Estimated by a model fitted to DFT

Compound, Space group, Case, Theory, Remark, Result
ZrHfO₄, Pc, "Al hopping between interstitial positions, ordered ferroelectric, q = +1", ML-HSE06, -, migration barrier 2.02 eV
α-quartz SiO2, P3221, As on Si's site next to interstitial Na, ML-estimated HSE06, -, complex binding energy for (As_Si-Naᵢ)²⁻ formed from As_Si⁻ + Naᵢ⁻ (energy released on pairing) 0.82 eV
monoclinic HfO2, P21/c, As on Hf's site next to a vacancy of O, surrogate HSE06, shallow levels aren't counted, E(+/0) - E_VBM 3.83 eV
3C-SiC, -, (Ga_C–V_C) defect complex, ML-HSE06, -, complex binding energy for (Ga_C-V_C)⁺ formed from Ga_C⁻ + V_C²⁺ (energy released on pairing) 1.94 eV
hexagonal GaN, -, (Cl_N–Liᵢ) defect complex, ML-predicted HSE06, -, complex binding energy for (Cl_N-Liᵢ)⁺ formed from Cl_N⁰ + Liᵢ⁺ (energy released on pairing) 0.22 eV
c-Si, -, (Feᵢ–Niᵢ) defect complex, ML-HSE06, shallow levels aren't counted, E(+/0) - E_VBM 0.74 eV
wurtzite AlN, -, (B_Al–Niᵢ) defect complex, surrogate HSE06, -, complex binding energy for (B_Al-Niᵢ)²⁻ formed from B_Al⁰ + Niᵢ⁻ + e⁻ (energy released on pairing) 0.95 eV